Machine-learning estimates, not calculations

pyrite-type PdAs2(110) with an orthorhombic Fe3Al2Si4(010) overlayer | estimated r²SCAN+rVV10 | work of interfacial separation: 2.51 J/m²
rutile-type IrO2(101) with a Pb(001) overlayer | estimated r²SCAN+rVV10 (remark: this method has passed no lab check, and failed one on pairs that react) | work of separation (WoS): 1.74 J/m²
tetragonal CdSnP2(110) with a tetragonal V3B2(201) overlayer | estimated r²SCAN+rVV10 (remark: this method failed a lab check: work of separation) | work of interfacial separation: 2.46 J/m²
fcc Pd(111) with a cubic Ca(110) overlayer | estimated r²SCAN+rVV10 | work of interfacial separation: 3.26 J/m²